ML estimates for materials that may not exist (not calculations)

Compound, Space group, Method, R(550 nm) [%]
Ag5Au, P-62m, ML-r2SCAN, 92.0
SiRu, "Pm-3m, cubic", ML-r2SCAN, 41.5
Au3Rh3Pt3Ru3Sc4, "P3m1, trigonal", ML-r²SCAN+rVV10, 58.2
W8TaTi3, "P-3m1, trigonal", ML-r2SCAN, 55.1